{"compound": "film of SiB3 (110) on ScAl3N4 (010) [wurtzite (11-20)]", "method": "ML-r2SCAN+rVV10 with HSE06 band edges", "valence band offset ΔEv (positive if lower in the substrate) [eV]": 1.90}
{"compound": "film of FeSe2 (001) on YNbO4 (010)", "method": "ML-r2SCAN+rVV10 with HSE06 band edges", "valence band offset ΔEv (positive if lower in the substrate) [eV]": 3.40}
{"compound": "F-43m ZnSe(110) on P21/c TaON(100)", "method": "ML-r2SCAN+rVV10 with HSE06 band edges", "valence band offset ΔEv (positive if lower in the substrate) [eV]": 1.66}
{"compound": "P4/nmm BaHCl(101) on I-42d CuInSe2(110)", "method": "ML-r2SCAN+rVV10 with HSE06 band edges", "valence band offset ΔEv (positive if lower in the substrate) [eV]": -2.04}
{"compound": "film of MgCN2 (01-12) on cubic CdSe (100)", "method": "ML-r2SCAN+rVV10 with HSE06 band edges", "valence band offset ΔEv (positive if lower in the substrate) [eV]": -0.98}
{"compound": "P2/c Lu2WO6(100) on Ia-3 In2O3(110)", "method": "ML-r2SCAN+rVV10 with HSE06 band edges", "valence band offset ΔEv (positive if lower in the substrate) [eV]": -0.60}
{"compound": "Fm-3m NaF(100) on P21/c LaTaO4(011)", "method": "ML-r2SCAN+rVV10 with HSE06 band edges", "valence band offset ΔEv (positive if lower in the substrate) [eV]": -2.22}
{"compound": "film of Ag3PS4 (100) on cubic C (111), lattice match 2", "method": "ML-r2SCAN+rVV10 with HSE06 band edges", "valence band offset ΔEv (positive if lower in the substrate) [eV]": 0.68}